Machine-learning estimates, not calculations

{"formula": "tetragonal strontium titanium trioxide", "sg": "I4/mcm", "case": "H-K pair (H_i–K_i)", "xc": "ML-predicted hybrid DFT (HSE06)", "pairing energy (H_i (q = +1) + K_i (q = +1) -> (H_i-K_i) (q = +2), isolated defects minus complex) [eV]": -0.05}
{"formula": "gallium mononitride", "case": "C-O pair (C_Ga–O_i)", "xc": "estimated hybrid DFT (HSE06)", "remark": "shallow levels aren't counted", "charge-state transition level (2+/1+) referenced to the VBM [eV]": 0.26}
{"formula": "bixbyite diindium trioxide", "case": "W-Cu pair (W_In–Cu_i)", "xc": "ML-estimated hybrid DFT (HSE06)", "pairing energy (neutral pair from neutral constituents, isolated defects minus complex) [eV]": -0.13}
{"formula": "2H-tungsten(IV) selenide", "case": "H-W pair (H_i–W_i)", "xc": "ML-predicted hybrid DFT (HSE06)", "pairing energy (H_i (q = +1) + W_i (q = +1) -> (H_i-W_i) (q = +2), isolated defects minus complex) [eV]": 0.02}
{"formula": "wurtzite ZnO", "sg": "P63mc", "case": "Fe on Zn's site next to Hf on Zn's site", "xc": "ML-hybrid DFT (HSE06)", "pairing energy (E_F = E_v + E_g/2, isolated defects minus complex) [eV]": -0.33}
{"formula": "m-zirconium(IV) oxide", "case": "Ga-Si pair (Ga_O–Si_Zr)", "xc": "surrogate hybrid DFT (HSE06)", "remark": "shallow levels aren't counted", "charge-state transition level (1-/2-) referenced to the VBM [eV]": 4.23}
{"formula": "ceria (ceric oxide)", "case": "Mg-P pair (Mg_Ce–P_O)", "xc": "ML-hybrid DFT (HSE06)", "remark": "shallow levels aren't counted", "charge-state transition level (5+/3+) under the CBM [eV]": 2.17}
{"formula": "Si3N4", "sg": "P63/m", "case": "Mg migration by the interstitial mechanism, β-phase, charge 0", "xc": "ML-predicted DFT (r2SCAN)", "migration barrier [eV]": 0.34}
{"formula": "magnesium monoxide", "case": "Ti-N pair (Ti_Mg–N_i)", "xc": "ML-estimated hybrid DFT (HSE06)", "remark": "shallow levels aren't counted", "charge-state transition level (4+/3+) under the CBM [eV]": 6.41}
{"formula": "β-gallium sesquioxide", "sg": "C2/m", "case": "C-N pair (C_O–N_O)", "xc": "ML-predicted hybrid DFT (HSE06)", "remark": "shallow levels aren't counted", "charge-state transition level (3+/1+) referenced to the VBM [eV]": 2.63}
{"formula": "α-Al2O3", "sg": "R-3c", "case": "Ca on Al's site next to Sn on Al's site", "xc": "ML-estimated hybrid DFT (HSE06)", "pairing energy (neutral pair from neutral constituents, isolated defects minus complex) [eV]": 5.57}
{"formula": "hexagonal boron nitride", "case": "In-La pair (In_B–La_B)", "xc": "estimated hybrid DFT (HSE06)", "pairing energy (In_B (q = 0) + La_B (q = +1) -> (In_B-La_B) (q = +1), isolated defects minus complex) [eV]": 0.92}
{"formula": "4H-carborundum", "case": "P-Fe pair (P_C–Fe_i)", "xc": "surrogate hybrid DFT (HSE06)", "pairing energy (neutral pair from neutral constituents, isolated defects minus complex) [eV]": 0.13}
{"formula": "ZnGaInO4", "sg": "P2/m", "case": "complex of substitutional B on the Zn site and the O self-interstitial, ordered mixed crystal", "xc": "surrogate hybrid DFT (HSE06)", "pairing energy (E_F = E_v + E_g/2, isolated defects minus complex) [eV]": 0.57}
{"formula": "calcium difluoride", "sg": "Fm-3m", "case": "diffusion of interstitial N, fluorite-type, charge state -3", "xc": "surrogate DFT (r2SCAN)", "migration barrier [eV]": 1.51}
{"formula": "sinoite (disilicon dinitride oxide)", "case": "Mn-vacancy pair (Mn_Si–v_O)", "xc": "estimated hybrid DFT (HSE06)", "remark": "shallow levels aren't counted", "charge-state transition level (1-/2-) referenced to the VBM [eV]": 4.19}